- Y3Ni8Ag [R3m], Ag and Y on each other's sites, charge: 0: ML-DFT (r2SCAN) energy to exchange two nearby atoms 0.54 eV
- MnSbTe [P213], Mn and Sb on each other's sites, charge: 0: ML-DFT (r2SCAN) energy to exchange two nearby atoms 2.38 eV
- tetragonal La$_2$AlAgPd$_7$ [No. 82], La/Pd site exchange, charge: 0: ML-DFT (r2SCAN) energy to exchange two nearby atoms 2.39 eV
- rhombohedral YCr$_{12}$B$_6$ [No. 166], B/Cr site exchange, charge: 0: ML-DFT (r2SCAN) energy to exchange two nearby atoms 2.89 eV
- orthorhombic lead sulfide [No. 63], Pb/S site exchange, charge: 0: ML-r2SCAN+rVV10 energy to exchange two nearby atoms 4.14 eV
- Ca7Ta9Nb3Ga21 [Im-3m], Ga and Ta on each other's sites, charge: 0: ML-DFT (r2SCAN) energy to exchange two nearby atoms 1.35 eV
- cubic Sr$_2$ZrSnO$_6$ [No. 225], Sn/Zr site exchange, charge: 0: ML-DFT (r2SCAN) energy to exchange two nearby atoms 0.20 eV
- orthorhombic SrCaZnAsP [No. 36], Ca/Zn site exchange, charge: 0: ML-DFT (r2SCAN) energy to exchange two nearby atoms 1.88 eV
- rhombohedral Zn$_7$In$_6$ [No. 166], Zn/In site exchange, charge: 0: ML-DFT (r2SCAN) energy to exchange two nearby atoms 0.22 eV
- cubic MgW$_3$N$_4$ [No. 221], W/Mg site exchange, charge: 0: ML-DFT (r2SCAN) energy to exchange two nearby atoms 0.08 eV
- CaPd2Mg2 [I4/mmm], Mg and Pd on each other's sites, charge: 0: ML-DFT (r2SCAN) energy to exchange two nearby atoms 1.31 eV
- cubic Pd$_2$AuSn [No. 225], Sn/Au site exchange, charge: 0: ML-DFT (r2SCAN) energy to exchange two nearby atoms 0.60 eV
- YCo2Se [Pnma], Co and Se on each other's sites, charge: 0: ML-DFT (r2SCAN) energy to exchange two nearby atoms 2.53 eV
- tetragonal thorium nitride iodide [No. 129], Th/N site exchange, charge: 0: ML-DFT (r2SCAN) energy to exchange two nearby atoms 11.01 eV
- tetragonal Hf$_4$PdP [No. 124], Pd/Hf site exchange, charge: 0: ML-DFT (r2SCAN) energy to exchange two nearby atoms 2.03 eV
- Hf2SbTe2 [P21/m], Hf and Sb on each other's sites, charge: 0: ML-DFT (r2SCAN) energy to exchange two nearby atoms 4.10 eV
- hexagonal Nb$_3$Ge$_2$N$_2$ [No. 187], Nb/Ge site exchange, charge: 0: ML-DFT (r2SCAN) energy to exchange two nearby atoms 3.72 eV
- SmAgSe2 [P-421m], Ag and Se on each other's sites, charge: 0: ML-DFT (r2SCAN) energy to exchange two nearby atoms 3.76 eV
- orthorhombic Zr$_2$Ge$_3$ [No. 43], Zr/Ge site exchange, charge: 0: ML-DFT (r2SCAN) energy to exchange two nearby atoms 3.36 eV
- tetragonal FeCo$_3$ [No. 123], Co/Fe site exchange, charge: 0: ML-DFT (r2SCAN) energy to exchange two nearby atoms 0.06 eV
- monoclinic Na$_2$LaBiS$_4$ [No. 10], La/Na site exchange, charge: 0: ML-r2SCAN+rVV10 energy to exchange two nearby atoms 0.47 eV
- monoclinic Ca$_2$MgCu$_2$ [No. 15], Cu/Ca site exchange, charge: 0: ML-DFT (r2SCAN) energy to exchange two nearby atoms 1.82 eV
- tetragonal FeGe$_3$ [No. 136], Ge/Fe site exchange, charge: 0: ML-DFT (r2SCAN) energy to exchange two nearby atoms 2.55 eV
- Mg2CrN3 [P-1], Mg and Cr on each other's sites, charge: 0: ML-DFT (r2SCAN) energy to exchange two nearby atoms 2.70 eV
- Gd2Ge2O7 [Fd-3m], Gd and Ge on each other's sites, charge: 0: ML-DFT (r2SCAN) energy to exchange two nearby atoms 4.20 eV
- rhombohedral TiNbO$_3$ [No. 148], Nb/Ti site exchange, charge: 0: ML-r2SCAN+U energy to exchange two nearby atoms 1.11 eV
- monoclinic La$_2$Sn$_2$Al [No. 15], Al/Sn site exchange, charge: 0: ML-DFT (r2SCAN) energy to exchange two nearby atoms 0.30 eV
- orthorhombic Sr$_2$PrSmSe$_3$S$_3$ [No. 59], Sm/Pr site exchange, charge: 0: ML-r2SCAN+rVV10 energy to exchange two nearby atoms 0.03 eV
- rhombohedral Ba$_2$Y$_{12}$Al$_5$ [No. 166], Al/Y site exchange, charge: 0: ML-DFT (r2SCAN) energy to exchange two nearby atoms 1.05 eV
- tetragonal ScFe$_2$Si$_2$ [No. 139], Fe/Si site exchange, charge: 0: ML-DFT (r2SCAN) energy to exchange two nearby atoms 2.25 eV
- orthorhombic V$_2$Au$_2$C$_2$Se$_3$ [No. 40], Se/V site exchange, charge: 0: ML-DFT (r2SCAN) energy to exchange two nearby atoms 4.41 eV
- CuZnTi(PS4)3 [R3c], Cu and Ti on each other's sites, charge: 0: ML-DFT (r2SCAN) energy to exchange two nearby atoms 0.93 eV